Estimated by a model fitted to DFT

| compound | symmetry | case | functional | remark | result |
|---|---|---|---|---|---|
| HfO2 | Pca21 | first-neighbour pair formed by substitutional W on the Hf site and substitutional C on the Hf site | ML-estimated HSE06 | shallow levels aren't counted | +5/+4 level relative to the VBM 0.14 eV |
| α-Al2O3 | - | Ca_Al-Sn_Al pair | surrogate HSE06 | shallow levels aren't counted | E(0/-2) − E_VBM 6.21 eV |
| 3C-SiC | - | Be on C's site next to Sn on C's site | ML-HSE06 | shallow levels aren't counted | (-1/-2) level measured from the valence band maximum 2.12 eV |
| monoclinic ZrO2 | - | Ba replacing a Zr atom next to Sr in place of one Zr atom | estimated HSE06 | shallow levels aren't counted | transition level above valence band (-2/-4) 2.21 eV |
| AlN | - | complex formed by a vanadium interstitial and a vacancy on the Al sublattice | surrogate HSE06 hybrid DFT | shallow levels aren't counted | trap level E_t − E_v (+/0) 1.8 eV |
| Hf0.5Zr0.5O2 in hafnia's polar orthorhombic form, with Hf and Zr in alternate (001) planes | - | Ge atom occupying a Zr site next to a Zn atom occupying a Zr site | ML-estimated HSE06 | shallow levels aren't counted | ε(-2/-4) referenced to the valence band edge 4.44 eV |
| beta-Ga2O3 | - | nearest-neighbor pair of a Ga_i interstitial and a Cu_i interstitial | ML-predicted HSE06 | shallow levels aren't counted | position of the +5/+4 level above the VBM 1.17 eV |
| wurtzite ZnO | P63mc | vacant zinc site beside calcium substituting for zinc | surrogate HSE06 | shallow levels aren't counted | location of ε(0/-1) above the valence band edge 0.8 eV |
| hexagonal GaN | - | In_Ga-V_N pair | surrogate HSE06 | shallow levels aren't counted | ε(0/-1) referenced to the valence band edge 3.19 eV |
| B1 MgO | - | P replacing a Mg atom beside Al substituting for Mg | ML-HSE06 | shallow levels aren't counted | -2/-3 ionization level above the VBM 6.34 eV |
| rutile SnO2 | P42/mnm | Mn on Sn's site next to Na on Sn's site | surrogate HSE06 | shallow levels aren't counted | ε(0/-1) − E_V 1.19 eV |
| alpha-quartz SiO2 | - | Cu on Si's site next to interstitial C | ML-HSE06 | shallow levels aren't counted | (-3/-5) level measured from the valence band maximum 7.45 eV |